Surrogate-model predictions

ML-predicted r2SCAN+rVV10 predicts that orthorhombic Ir2Si(010) grown on NaTl-type LiGa(110) has a work of separation W_sep of 3.19 J m-2.
ML-predicted r2SCAN+rVV10 predicts that I4/m Ti5Te4(110) on I4/mmm In(001) has a work of separation W_sep of 0.65 J m-2.
ML-predicted r2SCAN+rVV10 gives cubic Pd16S7(110) grown on hexagonal Pd2Ge(11-21) a work of separation W_sep of 2.65 J m-2.
ML-predicted r2SCAN+rVV10 predicts that tetragonal Sr2TiO4(001) grown on cubic Si(110) has a work of separation W_sep of 1.28 J m-2.
ML-predicted r2SCAN+rVV10 predicts that orthorhombic Cs2S3(010) grown on rhombohedral NaYS2(10-14) has a work of separation W_sep of 0.52 J m-2.
ML-predicted r2SCAN+rVV10 gives cubic RhSi(100) grown on hexagonal Re(0001) a work of separation W_sep of 4.24 J m-2.
ML-predicted r2SCAN+rVV10 gives Sn(100) on top of delafossite-structured PtCoO2(01−12) (remark: this method has passed no lab check, and failed one on pairs that react) a work of separation W_sep of 1.49 J m-2.
ML-predicted r2SCAN+rVV10 gives hexagonal CrSb(0001) grown on orthorhombic W2C(101) a work of separation W_sep of 3.8 J m-2.
ML-predicted r2SCAN+rVV10 predicts that Fm-3m Ag(111) on P63mc CuI(0001)B (remark: this method failed a lab check: work of separation) has a work of separation W_sep of 0.37 J m-2.
ML-predicted r2SCAN+rVV10 gives tetragonal TiH2(101) grown on orthorhombic AlGaN2(010) [wurtzite (10-10)] (remark: this method failed a lab check: work of separation) a work of separation W_sep of 2.41 J m-2.
ML-predicted r2SCAN+rVV10 gives cubic V3Ge(111) grown on fcc Ag(111) a work of separation W_sep of 2.49 J m-2.
ML-predicted r2SCAN+rVV10 predicts that Pm-3n Nb3Pt(110) on I41md TaP(103) has a work of separation W_sep of 3.97 J m-2.